{"formula": "CdS0.375Se0.5625Te0.0625/GaSb on In0.3125Ga0.6875As(110)", "xc": "ML-HSE06 + SOC", "remark": "this method failed a lab check", "electron barrier from the first layer into the second [eV]": 0.6}
{"formula": "Au(001)/spinel-structured ZnGa2O4(001) interface", "xc": "ML-r²SCAN+rVV10", "remark": "this method failed a lab check", "work of separation [J/m²]": 1.0}
{"formula": "trigonal Zn2BeTa6O11", "sg": "P3m1", "xc": "ML-r2SCAN", "formation energy [eV per atom]": -2.4}
{"formula": "a-Ge14Ga65Te21", "xc": "ML-r²SCAN+D3", "remark": "a learned potential made the glass", "formation energy [eV/atom]": -0.2}